Learned estimates of DFT results for materials that may not exist (not first-principles results).

[ML-r2SCAN+rVV10] Sc-terminated ScB2(11−21) (aluminium diboride type) with a TiAl(101) overlayer: interface distance d_int = 1.86 Å
[ML-r2SCAN+rVV10] B2O3(01−11) (trigonal boria type) with a TiN(001) overlayer: interface distance d_int = 2.42 Å
[ML-r2SCAN+rVV10] CeO2(111) (fluorite type) with a CuPd(110) overlayer: interface distance d_int = 1.88 Å
[ML-r2SCAN+rVV10] Na2O(110) (antifluorite type) with a Nb(110) overlayer: interface distance d_int = 2.18 Å
[ML-r2SCAN+rVV10] V-terminated V2AlC(0001) (211 MAX type) with a Pt3Sn(111) overlayer: interface distance d_int = 2.19 Å
[ML-r2SCAN+rVV10] Ni(111) on Mo2N(101) (anti-anatase structure): interface distance d_int = 1.57 Å
[ML-r2SCAN+rVV10] Y-terminated YB2(0001) (aluminium diboride type) with a Cu3Au(111) overlayer: interface distance d_int = 2.53 Å
[ML-r2SCAN+rVV10] GeO2(100) (rutile structure) with a Ca(111) overlayer: interface distance d_int = 0.97 Å
[ML-r2SCAN+rVV10] KTaO3(110) (cubic perovskite type) with a Cu(001) overlayer: interface distance d_int = 1.65 Å
[ML-r2SCAN+rVV10] Ba(110) on TiO2(110) (brookite structure): interface distance d_int = 1.46 Å
[ML-r2SCAN+rVV10] MgCO3(10−14) (calcite type) with a Mo(110) overlayer: interface distance d_int = 2.18 Å
[ML-r2SCAN+rVV10] Pd2Si(11−21) (Fe2P type) with an Ag(111) overlayer: interface distance d_int = 2.11 Å
[ML-r2SCAN+rVV10] LaPO4(010) (monazite type) with an Ag(001) overlayer: interface distance d_int = 2.09 Å
[ML-r2SCAN+rVV10] Zn(0001) on Sr2TiO4(001) (K2NiF4 structure): interface distance d_int = 2.70 Å
[ML-r2SCAN+rVV10] Ti-terminated Ti3SiC2(0001) (312 MAX type) with a Cr(110) overlayer: interface distance d_int = 2.46 Å
[ML-r2SCAN+rVV10] In2O3(0001) (corundum structure) with a Ba(110) overlayer: interface distance d_int = 1.62 Å
[ML-r2SCAN+rVV10] Ta-terminated TaN(10−12) (tungsten carbide structure) with a Ca(111) overlayer: interface distance d_int = 2.19 Å
[ML-r2SCAN+rVV10] B2O3(01−11) (trigonal boria type) with a NiAl(110) overlayer: interface distance d_int = 2.54 Å
[ML-r2SCAN+rVV10] V-terminated V3Si(001) (A15 type) with an Os(0001) overlayer: interface distance d_int = 1.88 Å
[ML-r2SCAN+rVV10] ZrSi2(001) (C49 type) with a Rh(001) overlayer: interface distance d_int = 1.47 Å
[ML-r2SCAN+rVV10] MoSi-terminated Mo5Si3(110) (W5Si3 type) with a Fe(110) overlayer: interface distance d_int = 1.85 Å
[ML-r2SCAN+rVV10] LiF(110) (rock salt type) with a Mo(110) overlayer: interface distance d_int = 2.40 Å
[ML-r2SCAN+rVV10] Si-terminated CoSi(111) (FeSi type) with a CoAl(110) overlayer: interface distance d_int = 1.52 Å
[ML-r2SCAN+rVV10] W(110) on CaCO3(10−14) (calcite structure): interface distance d_int = 2.23 Å
[ML-r2SCAN+rVV10] RuSi(110) (caesium chloride type) with a TiN(001) overlayer: interface distance d_int = 2.28 Å
[ML-r2SCAN+rVV10] Mo(110) on PtSi(111) (MnP structure): interface distance d_int = 1.92 Å
[ML-r2SCAN+rVV10] Sn(100) on Nb2C(01−12) (anti-CdI2 structure): interface distance d_int = 1.86 Å
[ML-r2SCAN+rVV10] WSi2(110) (molybdenum disilicide type) with a V(110) overlayer: interface distance d_int = 2.04 Å
[ML-r2SCAN+rVV10] GeO2(0001) (quartz structure) with a Nb(110) overlayer: interface distance d_int = 1.64 Å
[ML-r2SCAN+rVV10] Au(001) on AlF3(11−20) (rhombohedral trifluoride structure): interface distance d_int = 2.69 Å
[ML-r2SCAN+rVV10] Pb-terminated PbTiO3(100) (tetragonal perovskite type) with a K(110) overlayer: interface distance d_int = 2.76 Å
[ML-r2SCAN+rVV10] W(110) on Li2O(111) (antifluorite structure): interface distance d_int = 2.72 Å